Estimates, from a fitted model

For each compound: ML-estimated band gap energy [electron-volts]; ML-estimated point of fusion [K]; ML-estimated bulk modulus B [GPa]; ML-estimated thermal conductivity [W/(m K)]; ML-estimated low-frequency dielectric constant
Ag₂RuB₃.₉Ga₀.₁O₉: 2.00 1158 101 2.77 7.7
Mn₃SbBiS₃: 1.09 1172 45.9 1.99 24.5
orthorhombic Cs₁.₃Rb₀.₇ZnS₂ (Ibam, no. 72): 3.96 1122 23.0 0.77 8.4
hexagonal Si₂.₉₉Sn₀.₀₁N₄ (P6₃/m, no. 176): 5.07 2346 258 60 7.8
RbSmCdSe₃: 2.43 1352 26.8 0.99 11.7
BaNO6Re2Ta: 1.39 1784 153 2.74 31.6
Lu₀.₂₅Yb₀.₇₅VO₄: 3.70 2068 144 4.07 11.9
GaAs₀.₉₉Bi₀.₀₁: 1.29 1427 74 24.1 13.2
Cs₂RbTbCl₆: 6.60 1147 16.9 0.68 7.0
ZnH₁.₉₆Ag₀.₀₄O₂: 4.44 810 37.9 5.5 6.3
Li₂RuTeO₆: 1.55 1297 114 4.24 14.0
MgTiSe₃: 0.69 1312 54 1.22 31.8
Ta3I8: 0.55 954 19.2 1.11 7.6
RhP1.04As0.96: 0.97 1527 168 18.9 25.6
BaTeSe₂: 1.27 1071 32.1 0.93 16.2
monoclinic GeSn₂Se₄ (P2₁/c, no. 14): 1.28 822 23.6 0.77 24.5
Nd₃CuSnS₇: 2.20 1512 64 0.91 16.1
La₃Ge₂S₈I: 2.70 1444 46.4 0.88 14.0
Y2SnSiO7: 5.38 2111 169 2.43 13.2
Zr₀.₉₈Yb₀.₀₂Cl₃.₁: 1.38 754 15.1 2.50 6.5
Zr0.8Hf0.2O2: 5.15 2670 179 3.99 24.3
N6H13S: 4.64 318 13.3 1.97 4.82
orthorhombic RbZrAgS₃ (Cmcm, no. 63): 1.79 1272 38.6 0.77 32.3
AuN4S4Cl2: 2.20 409 13.3 1.95 6.5
SnBiICl2O9: 3.84 669 31.3 1.05 16.4
Rb₂TiK₂S₄: 2.98 1063 17.9 0.87 7.3
Al0.4In1.6Te3: 1.22 971 25.0 0.65 14.1
CsBi₀.₉₅Pb₀.₀₅Se₂: 0.85 1066 26.2 0.399 32.7
Hg₄ZnAl₀.₀₆Ga₁.₉₄Te₈: 0.83 947 37.0 0.75 15.8
cubic Tl₃Li₀.₀₄Ta₀.₉₆S₄ (I-43m, no. 217): 2.21 898 22.0 0.390 18.2
Mn₀.₉₇Zn₀.₀₃O₂: 1.05 1662 186 13.4 21.4
Tl₃P₃(BO₆)₂: 4.82 942 38.0 1.43 11.2